Crystal & Symmetry & Method & Elastic constant (C44) [GPa] \\
\hline
monoclinic Te₂H₆C₇SN₄ & P2₁ & ML-r2SCAN+rVV10 & 6.7 \\
tetragonal Ti₂CaAs₉ & P4/mmm & ML-r2SCAN+rVV10 & 31.9 \\
rhombohedral GeAs₂S₆ & R3 & ML-r2SCAN+rVV10 and r2SCAN & 6.9 \\
monoclinic ZnGa₃Ca & Cm & ML-DFT-r2SCAN & 45.3 \\
monoclinic Cu₂SrCl₇ & C2/c & ML-DFT-r2SCAN & 9.6 \\
monoclinic Cu₂Ti₂Ta & C2/m & ML-DFT-r2SCAN & 66.1 \\
monoclinic Pd₃Co₃In₄Hf₂ & C2/m & ML-DFT-r2SCAN & 65.3 \\
La3ErBi4O12 & Pm & ML-r2SCAN+U and HSE06 & 40.3 \\
monoclinic Ru₃Mo₂U₂ & C2/m & ML-DFT-r2SCAN & 67.4 \\
monoclinic Ti₂K₆S₇ & P2₁/c & ML-DFT-r2SCAN & 9.5 \\
rhombohedral HfMg₂N₂ & R3̄m & ML-DFT-r2SCAN & 32.4 \\
orthorhombic Sn₄PtIrBa₂ & Amm2 & ML-DFT-r2SCAN & 18.5 \\
rhombohedral SnPt₆Ba₂B & R3̄m & ML-DFT-r2SCAN & 29.8 \\
monoclinic Ru₂Y₂Si & C2/c & ML-DFT-r2SCAN & 35.0 \\
monoclinic Fe₃Mg₉Eu₂Yb & P2/m & ML-DFT-r2SCAN & 25.7 \\
monoclinic Zn₉Ni₃Zr & C2/m & ML-DFT-r2SCAN & 63.7 \\
orthorhombic Ce₂S₂Al & Immm & ML-DFT-r2SCAN & 27.4 \\
hexagonal AgGaSc & P6̄2m & ML-DFT-r2SCAN & 68.1 \\
hexagonal Al₂Rh₃La & P6/mmm & ML-DFT-r2SCAN & 73.2 \\
trigonal Pd₂ZrTe₂ & P3̄m1 & ML-DFT-r2SCAN & 11.5 \\
Au2ZrIn & Fm-3m & ML-DFT-r2SCAN & 52.1 \\
orthorhombic LiZr₂P & Amm2 & ML-DFT-r2SCAN & 79.3 \\
cubic AmAs & Fm3̄m & ML-DFT-r2SCAN & 32.6 \\
orthorhombic ZnAuSrCa & Amm2 & ML-DFT-r2SCAN & 17.1 \\
triclinic PtNi₇Ge₈ & P1̄ & ML-DFT-r2SCAN & 93.6 \\
tetragonal NiFeNbSc & P4mm & ML-DFT-r2SCAN & 47.1 \\
cubic PdAu₂Mn & Fm3̄m & ML-DFT-r2SCAN & 68.6 \\
SrCoIr3 & C2/m & ML-DFT-r2SCAN & 59.0 \\
monoclinic Nb₈W₂Al & C2/m & ML-DFT-r2SCAN & 53.1 \\
tetragonal Ga₃In₃Tl₂Na₄Te₁₂ & P4₂/mcm & ML-r2SCAN+rVV10 & 11.5 \\
orthorhombic Mn₂MgCaSr & Immm & ML-DFT-r2SCAN & 20.3 \\
C10H9ClN4Se & P-1 & ML-r2SCAN+rVV10 & 5.4 \\